Properties predicted by machine learning for real and hypothetical materials (not simulated directly).

AcGaAlH (space group P3m1); ML-r2SCAN; static dielectric constant κ 25.7
MoCd30Se22S10 (space group #8); ML-r2SCAN+rVV10; modulus of rigidity (G) 13.9 GPa
Pt4PTe4 (space group #55), (010) face; ML-r2SCAN+rVV10; work function 4.72 eV
cubic BaTe(100)/orthorhombic RbO(011), coincidence cell 2; ML-r2SCAN+rVV10 with HSE06 band edges; VBO (BaTe relative to RbO) -1.09 eV
amorphous 62.5SiO2·25La2O3·12.5MgO; ML-r2SCAN+rVV10 (remark: a learned potential made the glass); E 79 GPa
amorphous Nb32B8Te60; ML-r2SCAN (remark: a learned potential made the glass); ρ 5.78 g/cm3
amorphous Ag4Ge9Si9Te78; ML-r2SCAN+rVV10 (remark: a learned potential made the glass); E 21.1 GPa
GdInO3 (space group R-3c); ML-r2SCAN; electron effective mass 0.39 m0
AuNiFe10V6Dy6 (space group #123); ML-r2SCAN (remark: 4f levels left out); estimated energy band gap 0.00 eV
InxGa1−xAs (x = 0.5625)–InP1−xSbx (x = 0.375) heterointerface on GaSb(001); ML-HSE06 with spin–orbit coupling (remark: this method failed a lab check); VBO (In0.5625Ga0.4375As relative to InP0.625Sb0.375) -0.04 eV
Al2GaCuAs2S2 (space group #115); ML-r2SCAN+rVV10; estimated energy band gap 1.26 eV
largely disordered La3Hf on amorphous HfO2 with 2 O/nm² between them; ML-r2SCAN (remark: a learned potential made the glass; this method failed a lab check); effective work function (EWF) 3.32 eV
Pd5Ga6Ti2TaMg10 (space group #123); ML-r2SCAN; intraband plasma frequency 3.82 eV
C5H10Br3MoO2 (space group #2); ML-r2SCAN+rVV10; effective hole mass 14.8 m0
amorphous Ti59Ni14Zr27; ML-r2SCAN (remark: a learned potential made the glass; the modulus is about 15% above a fully relaxed glass's); E 80 GPa
Pt3Sn/Si(111), with interfacial Be; ML-r2SCAN with HSE06 band edges (remark: this method failed a lab check); electron Schottky barrier 0.75 eV
Ti4Pd2N3 (space group #164); ML-r2SCAN; bulk resistivity at room temperature 51 μΩ cm
InxGa1−xAs (x = 0.875)–InAs1−xPx (x = 0.9375) heterointerface on In0.125Al0.875Sb(001); ML-HSE06 with spin–orbit coupling (remark: this method failed a lab check); VBO (In0.875Ga0.125As relative to InAs0.0625P0.9375) 0.22 eV
La6AsSb2S3 (space group #12); ML-r2SCAN+rVV10; enthalpy of formation -2.02 eV/atom
Zn2Nd (space group #12); ML-PBEsol; bulk resistivity at room temperature 72 μΩ cm
ML MoSSe (Se side down)/VSe2; ML-r2SCAN+rVV10 with HSE06 band edges (remark: this method failed a lab check); electron Schottky barrier 1.45 eV
W2Pt4Ru3TcCu2 (space group #5); ML-r2SCAN; enthalpy of formation -0.15 eV/atom
Cu6Zn3Y2Ge3Te9S7 (space group #8), temperature: 300; ML-r2SCAN; direction-averaged phonon thermal conductivity of the isotopically pure crystal at 300 K from the Boltzmann transport equation with r2SCAN 1.92 W/mK
AuIn2 on β-Ga2O3(-201); ML-r2SCAN with HSE06 band edges (remark: this method failed a lab check); electron Schottky barrier 0.50 eV
CaAgSb (space group Pnma), S on Sb's site; ML-r2SCAN with HSE06 band edges (remark: further charges may be stable); (0/-) level relative to the valence band maximum 0.28 eV
GaP–InxGa1−xAs (x = 0.0625) heterointerface on GaAs0.75Sb0.25(001); ML-HSE06 with spin–orbit coupling (remark: this method failed a lab check); CBO (In0.0625Ga0.9375As relative to GaP) -0.14 eV
F-43m CdS(100) on R-3m MgAl2Se4(0001); ML-r2SCAN+rVV10 (remark: this method failed a lab check); interfacial work of separation 0.27 J m⁻²
MoV in contact with amorphous Al2O3; ML-r2SCAN (remark: a learned potential made the glass; this method failed a lab check); effective work function (EWF) 3.94 eV
hexagonal PtSb(10-10)/monoclinic SrBiO3(011) stack; ML-r2SCAN+rVV10 (remark: this method failed a lab check); interfacial work of separation 1.06 J m⁻²
InAl4Sb5 (space group Imm2); ML-GW (G₀W₀@r2SCAN); estimated energy band gap 1.81 eV
V6Ge4PtRh15 (space group P21); ML-r2SCAN; enthalpy of formation -0.47 eV/atom
RuRh5Hf2P (space group #8); ML-r2SCAN, quasi-harmonic to first order; average linear CTE at 300 K (r2SCAN) 8.0 ×10⁻⁶ K⁻¹